Surrogate-model predictions

1. diamond, N at a site normally held by C in the first coordination shell of an extra Be atom between lattice sites: ML-predicted HSE06 (remark: shallow levels aren't counted) location of ε(+2/+1) above the valence band edge 0.36 eV
2. α-Al2O3, nearest-neighbor pair of a Cu interstitial and La on the Al site: ML-HSE06 (remark: shallow levels aren't counted) +1/-1 level below the conduction band minimum 1.1 eV
3. CaF2 (Fm-3m), C substituting for F as a nearest neighbour of the C interstitial: ML-predicted HSE06 binding energy (positive if they attract) (C_F(-1) + C_i(-1) → C_F–C_i(-2)) 1.55 eV
4. bulk 2H-WS2, complex of substitutional Zn on the W site and Ta occupying one W site at nearest-neighbour separation: ML-HSE06 complex binding energy for total charge 0 0.34 eV
5. monoclinic ZrO2, one Fe atom in place of a host Zr atom in the first coordination shell of the Si_O substitutional defect: surrogate HSE06 energy lowering upon pairing, Fe_Zr(-1) + Si_O(+5) → Fe_Zr–Si_O(+4) 3.36 eV
6. polar orthorhombic HfO2, Ca on the Hf site paired with Mg on the Hf site: ML-HSE06 complex binding energy, Ca_Hf(-2) + Mg_Hf(-2) → Ca_Hf–Mg_Hf(-4) -0.57 eV
7. 3C-SiC, Be on the Si sublattice with the Na interstitial as its nearest neighbour: ML-estimated HSE06 binding energy with the Fermi level at mid-gap 1.62 eV
8. cuprite Cu2O, nickel in place of one copper atom paired with an extra, interstitial oxygen atom: ML-HSE06 (remark: shallow levels aren't counted) energy of the 0/-1 transition below the conduction band bottom 0.79 eV